Machine-learning estimates, not calculations

HfZrO4 (Pc), As on O's site next to Cu on Hf's site, an ordered alloy | estimated HSE06 (remark: shallow levels aren't counted) | energy of the +5/+4 transition below the conduction band bottom: 4.82 eV